crystal, space group, system, method, result
YB3O6, #15, "(B_Y + Y_B) defect complex, charge: 0", ML-r²SCAN, energy to exchange two nearby atoms 5.88 eV
Ti3RuO8, #21, -, ML-r²SCAN, bulk modulus 195 GPa